Values estimated by a neural network for possibly hypothetical materials

| crystal | symmetry | system | functional | work function φ [eV] |
|---|---|---|---|---|
| (100) PuPt3 surface | #11 | - | ML-r²SCAN+D4 | 4.42 |
| Mo4MnSi3 | I4/mcm | (211) surface | ML-DFT (r2SCAN) | 4.48 |
| (100) Y3Ir surface | #62 | - | ML-DFT (r2SCAN) | 2.81 |
| (20-21) Tm2Ti surface | #191 | - | ML-DFT (r2SCAN) | 3.24 |
| (021) La3AuSi3 surface | #63 | - | ML-DFT (r2SCAN) | 2.47 |
| (111) NbNa surface | #59 | - | ML-DFT (r2SCAN) | 2.85 |
| (0001) ZrAl2B4 surface | #166 | - | ML-DFT (r2SCAN) | 4.47 |
| (0001) VTaP2 surface | #166 | - | ML-DFT (r2SCAN) | 5.20 |
| (11-24) Hf2AlB6 surface | #191 | - | ML-DFT (r2SCAN) | 4.20 |
| Tm2Mn12GeP9 | Fmm2 | (010) surface | ML-r²SCAN+rVV10 | 4.14 |
| (0001) Zr5Sn3Mn surface | #193 | - | ML-DFT (r2SCAN) | 3.47 |
| (010) Y5Ge surface | #65 | - | ML-DFT (PBEsol) | 3.18 |
| Ni7Bi3O2 | I4/mmm | (110) surface | ML-DFT (r2SCAN) | 4.29 |
| (010) Cu8Al2Si surface | #65 | - | ML-DFT (r2SCAN) | 4.78 |
| (021) ZrAu3Zn surface | #12 | - | ML-DFT (r2SCAN) | 4.55 |
| (10-1) Y5HfN5 surface | #12 | - | ML-DFT (r2SCAN) | 2.13 |
| (01-11) FeVTe2 surface | #164 | - | ML-DFT (r2SCAN) | 4.48 |
| (111) Ba5In3 surface | #69 | - | ML-r²SCAN+rVV10 | 2.40 |
| (001) ZrSc2Mn9Mo6Rh18 surface | #119 | - | ML-DFT (r2SCAN) | 4.13 |
| (110) Mg2WN3 surface | #71 | - | ML-DFT (r2SCAN) | 2.77 |
| (012) Pu2Ga2Pd9W3 surface | #47 | - | ML-DFT (r2SCAN) | 4.15 |
| (110) Ni2TcGe surface | #131 | - | ML-DFT (PBEsol) | 4.74 |
| (11-21) LaRu2B3 surface | #191 | - | ML-DFT (r2SCAN) | 3.45 |
| (114) LiTa3Pt4 surface | #141 | - | ML-DFT (r2SCAN) | 4.55 |